Surrogate-model predictions

## monoclinic TaS3 (10-1) on hexagonal Zr (10-10)
ML-r2SCAN+rVV10 results
separation work: 3.76 J/m²

## CsCl-type HoMg (110) on orthorhombic Fe3Al2Si4 (021)
ML-r2SCAN+rVV10 results
separation work: 2.93 J/m²

## R-3m Y2C(0001) on P4/mcc NbTe4(100)
ML-r2SCAN+rVV10 results
separation work: 2.2 J/m²

## orthorhombic RuP2 (101) on orthorhombic Ba2PdF6 (100)
ML-r2SCAN+rVV10 results
separation work: 1.07 J/m²

## inverse perovskite Ti3AlN (100) on hexagonal LaSeF (10-10)
ML-r2SCAN+rVV10 results
remark: this method failed a lab check: work of separation
separation work: 0.96 J/m²

## hexagonal WB2 (0001) on hexagonal NbB2 (10-11)
ML-r2SCAN+rVV10 results
separation work: 5.06 J/m²

## hexagonal close-packed Os (0001) on trigonal GaAsO4 (0001)
ML-r2SCAN+rVV10 results
remark: this method failed a lab check: work of separation
separation work: 1.84 J/m²

## cubic YPd3 (100) on cubic SrMg (100)
ML-r2SCAN+rVV10 results
separation work: 3.32 J/m²

## I41/amd Sn(101) on Cmcm Zr3AlN(001)
ML-r2SCAN+rVV10 results
separation work: 2.44 J/m²

## pyrite-type PdSb2 (111) on body-centered cubic Mo (111)
ML-r2SCAN+rVV10 results
separation work: 4.05 J/m²

## Pbam PbZrO3(001) on F-43m AlAs(110)
ML-r2SCAN+rVV10 results
separation work: 1.26 J/m²

## hexagonal PtSn (10-11) on CrB-type NiB (111)
ML-r2SCAN+rVV10 results
separation work: 2.37 J/m²

## P63/m Nb3Se4(10-10) on Pnma Ca2SiO4(100)
ML-r2SCAN+rVV10 results
remark: this method failed a lab check: work of separation
separation work: 1.1 J/m²

## Fm-3m LiBr(110) on Pmc21 AlGaN2(100) [wurtzite (11-20)]
ML-r2SCAN+rVV10 results
separation work: 0.76 J/m²

## orthorhombic NiSi (111) on cubic AlAs (110)
ML-r2SCAN+rVV10 results
remark: this method failed a lab check: work of separation
separation work: 1.77 J/m²

## face-centered cubic Au (111) on cubic perovskite SrMnO3 (111)
ML-r2SCAN+rVV10 results
remark: this method failed a lab check: work of separation
separation work: 1.11 J/m²

## body-centered cubic V (110) on tetragonal Mo5Si3 (101)
ML-r2SCAN+rVV10 results
separation work: 5.08 J/m²

## tetragonal Ba2CaWO6 (101) on rhombohedral RbErO2 (0001)
ML-r2SCAN+rVV10 results
separation work: 0.93 J/m²

## monoclinic Ni3Sn4 (001) on tetragonal Ba2CaWO6 (110)
ML-r2SCAN+rVV10 results
remark: this method failed a lab check: work of separation
separation work: 0.91 J/m²

## Sr (111) deposited on Pt-terminated PtCoO2 (0001)
ML-r2SCAN+rVV10 results
remark: this method has passed no lab check, and failed one on pairs that react
ideal work of separation (W_sep): 3.65 J/m²

## face-centered cubic Al (111) on body-centered cubic Mo (111)
ML-r2SCAN+rVV10 results
separation work: 4.28 J/m²

## L12 ThRh3 (110) on orthorhombic YGe (001)
ML-r2SCAN+rVV10 results
separation work: 4.02 J/m²

## Bi (0001) deposited on WSi2 (001)
ML-r2SCAN+rVV10 results
remark: this method has passed no lab check, and failed one on pairs that react
ideal work of separation (W_sep): 1.03 J/m²

## chalcopyrite-type CuPN2 (100) on cubic K2Pt (111)
ML-r2SCAN+rVV10 results
separation work: 1.74 J/m²

## face-centered cubic Pb (110) on t-ZrO2 (001)
ML-r2SCAN+rVV10 results
remark: this method failed a lab check: work of separation
separation work: 0.46 J/m²

## CuPd (110) deposited on NbSi2 (11−21)
ML-r2SCAN+rVV10 results
remark: this method has passed no lab check, and failed one on pairs that react
ideal work of separation (W_sep): 3.71 J/m²

## orthorhombic Y3Ge4 (001) on rhombohedral RbSmS2 (0001)
ML-r2SCAN+rVV10 results
remark: this method failed a lab check: work of separation
separation work: 0.3 J/m²

## Fd-3m Ti2C(100) on Fm-3m HoS(100)
ML-r2SCAN+rVV10 results
separation work: 1.83 J/m²

## ζ-Fe2N-type W2C (010) on rhombohedral LaAlO3 (10-11)
ML-r2SCAN+rVV10 results
remark: this method failed a lab check: work of separation
separation work: 2.25 J/m²

## cubic SrTiO3 (110) on orthorhombic YF3 (010)
ML-r2SCAN+rVV10 results
separation work: 1.32 J/m²

## cubic LuRh2 (110) on cubic LaRu2 (100)
ML-r2SCAN+rVV10 results
separation work: 3.82 J/m²

## Ag (001) deposited on TiSi-terminated Ti5Si3 (10−11)
ML-r2SCAN+rVV10 results
remark: this method has passed no lab check, and failed one on pairs that react
ideal work of separation (W_sep): 2.3 J/m²